Machine-learning estimates, not calculations

Compound; Symmetry; System; Method; Result
baddeleyite-type hafnium(IV) oxide; -; H_i-Hf_i pair; surrogate HSE06 hybrid DFT; pairing energy for H_i^• + Hf_i^•• -> (H_i–Hf_i)^••• (positive means attraction) 0.97 eV
c-elemental silicon; -; Ga_Si-Be_i pair; surrogate HSE06 hybrid DFT; pairing energy for Ga_Si′ + Be_i^•• -> (Ga_Si–Be_i)^• (positive means attraction) 1.22 eV
hafnium zirconate (HfZrO4); Pc; Ti_Hf-Fe_i pair, an ordered alloy; ML-HSE06 hybrid DFT; pairing energy for Ti_Hf′ + Fe_i^× -> (Ti_Hf–Fe_i)′ (positive means attraction) 0.35 eV